Approximate values from a learned model:

When MnRu2Ge in Cmcm, no. 63 is calculated with ML-r2SCAN, the vm is 3.5 km s⁻¹.
When CrLiKO4 in P31c, no. 159 is calculated with ML-HSE06, the linear birefringence is 0.01.
We ran ML-r2SCAN+rVV10 and r2SCAN on YSr2BTe5 in Cmc2_1, no. 36 and found that its hole polaron effective mass is 0.8 m_0.
When Sr5Sn2 in C2/c is calculated with ML-r2SCAN (remark: probably metallic, and in good metals electrons carry most of the heat), the minimum lattice thermal conductivity is 0.33 W m⁻¹ K⁻¹.